A fitted model's guesses (not simulated directly).

Cs3Rb4CaS16 [R3] | ML-r²SCAN | electronic dielectric constant 3.39
CeCsS4Si [#4] | ML-HSE06 | electronic dielectric constant 4.00
Ag2MoO4 [P-1] | ML-r²SCAN | electronic contribution to the dielectric constant from r2SCAN 5.21
BiI5K2O15 [#39] | ML-r²SCAN | electronic contribution to the dielectric constant from r2SCAN 3.83
CuH2 [#14] | ML-HSE06 | electronic dielectric constant 6.37
ordered Rb5Te2.625Se0.375 [#146] | ML-HSEsol | electronic dielectric constant 3.58
NbNiO6Si [#2] | ML-r2SCAN+U and HSE06 | electronic dielectric constant 5.26
AgF10LiO2Te2 [#1] | ML-r2SCAN and r2SCAN+rVV10 | electronic dielectric constant 2.37
FeO6Pa2 [#136] | ML-HSE06 | electronic dielectric constant 4.52
MoO6Sr3 [#14] | ML-r2SCAN+U | electronic dielectric constant 4.22
Pb12Ti11RuO35F [Fmm2] | ML-HSE06 | electronic dielectric constant 5.63
C4H2O4N2 [#14] | ML-r2SCAN and r2SCAN+rVV10 | electronic dielectric constant 2.89